As2O5(100) with a ThP(100) overlayer / ML-r2SCAN+rVV10 / interfacial dipole -3.14 eV
CaCd2As2(0001) with a trigonal Si3N4(10-10) overlayer, lattice match 2 / ML-r2SCAN+rVV10 / interfacial dipole 1.07 eV
I4/mmm In(101) on R-3 ZnTiO3(0001) / ML-r2SCAN+rVV10 / interfacial dipole -0.19 eV
BaBi2Ta2S9(100) (Cmc21) with a Li2S(110) overlayer / ML-r2SCAN+rVV10 / interfacial dipole -0.70 eV
AlP(110) with a ZrC(100) overlayer / ML-r2SCAN+rVV10 / interfacial dipole -0.80 eV
Cu2HgSiTe4(001) with a tetragonal MoO2(001) overlayer / ML-r2SCAN+rVV10 / interfacial dipole 0.02 eV
CaO2H2(0001) with a Pd2Si(10-10) overlayer / ML-r2SCAN+rVV10 / interfacial dipole 2.29 eV
I4/mmm TiH2(101) on F-43m CdSe(100) / ML-r2SCAN+rVV10 / interfacial dipole -0.81 eV